According to ML-DD-RSH-CAM, Br(Te) in Y2TeO6 (P21/c) (remark: further charges may be stable) has a (+1/0) donor level above the valence band of 3.07 eV.

At the ML-hybrid DFT (HSE06) level, Va(P) in Sr3In2P4 (C2/c) (remark: further charges may be stable) shows a (+1/0) donor level above the valence band of 0.92 eV.

According to ML-r2SCAN with HSE06 band edges, vanadium replacing Al in AlN (P63mc) (remark: further charges may be stable) has a (+1/0) donor level above the valence band of 2.61 eV.

At the ML-hybrid DFT (HSE06) level, P(Si) in SiO2 (P3221) (remark: further charges may be stable) shows a (+1/0) donor level above the valence band of 6.05 eV.

At the ML-hybrid DFT (HSE06) level, F(O) in Ca2LaNbO6 (Pc) (remark: further charges may be stable) shows a (+1/0) donor level above the valence band of 4.36 eV.

According to ML-hybrid DFT (HSE06), Ru(Ba) in BaTe (Fm-3m) (remark: further charges may be stable) has a (+1/0) donor level above the valence band of 0.53 eV.

At the ML-hybrid DFT (HSE06) level, Cl(O) in YVO4 (I41/a) (remark: further charges may be stable) shows a (+1/0) donor level above the valence band of 2.55 eV.

At the ML-DD-RSH-CAM level, Ta(Zr) in BaZrO3 (R-3c) (remark: further charges may be stable) shows a (+1/0) donor level above the valence band of 5.10 eV.

According to ML-hybrid DFT (HSE06), Si on Zn's site in ZnInPTe (R3m) (remark: further charges may be stable) has a (+1/0) donor level above the valence band of 1.19 eV.

According to ML-hybrid DFT (HSE06), H(i) in CdScON (Pca21) (remark: further charges may be stable) has a (+1/0) donor level above the valence band of 2.27 eV.

According to ML-hybrid DFT (HSE06), Se(F) in BaRaAg2Se2F2 (P21/c) (remark: further charges may be stable) has a (+1/0) donor level above the valence band of 0.51 eV.

According to ML-r2SCAN+rVV10 with HSE06 band edges, Br(O) in Bi2O2(SeO3) (Aem2) (remark: further charges may be stable) has a (+1/0) donor level above the valence band of 2.49 eV.

At the ML-r2SCAN+rVV10 with HSE06 band edges level, As on S's site in NbS3 (P21/c) (remark: further charges may be stable) shows a (+1/0) donor level above the valence band of 0.45 eV.

According to ML-hybrid DFT (HSE06), S(i) in SbAsTe2S (R3m) (remark: further charges may be stable) has a (+1/0) donor level above the valence band of 0.19 eV.

At the ML-r2SCAN+rVV10 with HSE06 band edges level, F on Se's site in YBiSe3 (P21/m) (remark: further charges may be stable) shows a (+1/0) donor level above the valence band of 1.55 eV.

According to ML-hybrid DFT (HSE06), Ce(Li) in Li6Ca3MgP2N8 (P1) (remark: further charges may be stable) has a (+1/0) donor level above the valence band of 3.15 eV.